Surrogate-model predictions

Within ML-estimated r²SCAN+rVV10, monoclinic Ir4Si5(001)/orthorhombic Y3Ge5(011) is found to have a work of separation of 2.56 J/m².
Within ML-estimated r²SCAN+rVV10, B2 TbMg(100)/hexagonal Ta2AlC(0001) is found to have a work of separation of 3.31 J/m².
Within ML-estimated r²SCAN+rVV10, rhombohedral YOF(0001)/rhombohedral Bi2Te3(0001) is found to have a work of separation of 0.24 J/m².
Within ML-estimated r²SCAN+rVV10, cubic LaPb3(110)/bcc Mo(100) is found to have a work of separation of 2.84 J/m².
Within ML-estimated r²SCAN+rVV10, fluorite CaF2(110)/tetragonal SrTiN2(001) is found to have a work of separation of 0.65 J/m².
cubic LaPd3(110)/rhombohedral GeTe(11-20) was studied in ML-estimated r²SCAN+rVV10 (remark: this method failed a lab check: work of separation), where its work of separation equals 2.41 J/m².
rhombohedral CdCl2(0001)/rhombohedral TlErS2(0001) was studied in ML-estimated r²SCAN+rVV10, where its work of separation equals 0.18 J/m².
Within ML-estimated r²SCAN+rVV10, hexagonal K3Bi(10-10)/trigonal SrMg2Sb2(0001) is found to have a work of separation of 0.47 J/m².
Within ML-estimated r²SCAN+rVV10, I4/mmm Pt2Si(100) on Pnma PtSi(101) is found to have a work of separation of 2.74 J/m².
Within ML-estimated r²SCAN+rVV10, a Pd(111)/NiSi2(111) (fluorite structure) stack (remark: this method has passed no lab check, and failed one on pairs that react) is found to have a work of separation of 4.16 J/m².
Within ML-estimated r²SCAN+rVV10, β-PbF2(111)/cubic GaAs(111)B is found to have a work of separation of 0.49 J/m².
Within ML-estimated r²SCAN+rVV10, cubic SnTe(111)/zinc-blende ZnTe(111)B is found to have a work of separation of 0.6 J/m².
Within ML-estimated r²SCAN+rVV10, cubic SrTl(110)/rhombohedral NaHF2(01-12) (remark: this method failed a lab check: work of separation) is found to have a work of separation of 0.53 J/m².
Pbcn W2C(101) on Fm-3m Pb(111) was studied in ML-estimated r²SCAN+rVV10, where its work of separation equals 2.6 J/m².
P6/mmm YSi2(11-20) on P63/mcm Zr5Ge3(0001) was studied in ML-estimated r²SCAN+rVV10, where its work of separation equals 2.73 J/m².
trirutile MgSb2O6(001)/orthorhombic ScAlN2(010) [wurtzite (10-10)] was studied in ML-estimated r²SCAN+rVV10, where its work of separation equals 2.57 J/m².
Within ML-estimated r²SCAN+rVV10, Fm-3m Co2MnSi(111) on P6222 TaGe2(10-10) is found to have a work of separation of 4.05 J/m².
Within ML-estimated r²SCAN+rVV10, β′-NbRu(101)/orthorhombic PbBr2(001) (remark: this method failed a lab check: work of separation) is found to have a work of separation of 1.44 J/m².
Within ML-estimated r²SCAN+rVV10, P63mc ZnO(10-10) on P42/nmc ZrO2(101) is found to have a work of separation of 1.37 J/m².
hexagonal Tc(0001)/β-Ta2N(11-2-1) was studied in ML-estimated r²SCAN+rVV10, where its work of separation equals 4.65 J/m².
perovskite CaSnO3(010)/rhombohedral NaHoS2(10-14) was studied in ML-estimated r²SCAN+rVV10, where its work of separation equals 1.72 J/m².
orthorhombic SrRuO3(100)/orthorhombic Sr2Nb2O7(010) was studied in ML-estimated r²SCAN+rVV10 (remark: this method failed a lab check: work of separation), where its work of separation equals 1.87 J/m².
cubic LaSb(100)/tetragonal Cr5B3(112) was studied in ML-estimated r²SCAN+rVV10, where its work of separation equals 2.45 J/m².
Within ML-estimated r²SCAN+rVV10, rhombohedral AlF3(01-12)/rhombohedral KLaTe2(10-14) is found to have a work of separation of 0.61 J/m².